Rough figures, taken from calculations and perturbed at random.

Within approximate r²SCAN, the solute energy within In₀.₂₅Ga₀.₇₅N referenced to that within GaN for O replacing N at the interface between In₀.₂₅Ga₀.₇₅N and the GaN(0001) substrate (2.85 × 10¹⁴ atoms per square centimeter) comes to -0.53 eV.
Checked the approximate HSE06 impurity energy in bulk germanium relative to bulk silicon for Ga in place of Ge or Si at the interface of Ge on Si(001) (1.69×10¹⁴ per cm²) and got -0.6 eV.
This section concerns S substituting for As or P at the In₀.₅Ga₀.₅P/GaAs(001) interface (1.56 × 10¹⁴ atoms per square centimeter), whose solute energy within In₀.₅Ga₀.₅P referenced to that within GaAs in approximate HSE06 is -0.17 eV.
Estimated partition energy ΔE_part (Si₀.₇₅Ge₀.₂₅ − Si) for Si₀.₇₅Ge₀.₂₅ on (110) Si with In substitution for either Ge or Si at the interface (1.19 × 10¹⁴ atoms per square centimeter) (remark: the alloy is an ordered stand-in) (approximate r²SCAN): -0.1 eV.
For the solute energy within AlAs referenced to that within GaAs for O replacing As at the interface between AlAs and the GaAs(001) substrate (1.56 × 10¹⁴ atoms per square centimeter) (remark: a nearly equal site gives another shift), the approximate r²SCAN value is -0.94 eV.
The predicted solute energy within In₀.₅Al₀.₅As referenced to that within InP for Si substituting for Al or In at the In₀.₅Al₀.₅As/InP(001) interface (1.43 × 10¹⁴ atoms per square centimeter), using approximate HSE06, is 0.18 eV.
The approximate r²SCAN data give the solute energy within AlAs referenced to that within GaAs for C replacing As at the interface between AlAs and the GaAs(001) substrate (1.56 × 10¹⁴ atoms per square centimeter) as -0.32 eV.
The entry for B in place of Ge or Si at the interface of Si0.5Ge0.5 on Ge(001) (1.55×10¹⁴ per cm²) (remark: the alloy is an ordered stand-in) records the approximate r²SCAN partition energy ΔE_part (Si₀.₅Ge₀.₅ − Ge) as 0.07 eV.
For B in place of Al or Ga at the interface of Al0.25Ga0.75N on GaN(0001) (2.85×10¹⁴ per cm²), the solute energy within Al₀.₂₅Ga₀.₇₅N referenced to that within GaN expected from approximate HSE06 is -0.3 eV.
For reference, the approximate r²SCAN solute energy within In₀.₅Ga₀.₅P referenced to that within GaAs for Al substituting for Ga or In at the In₀.₅Ga₀.₅P/GaAs(001) interface (1.56 × 10¹⁴ atoms per square centimeter) is about -0.20 eV.
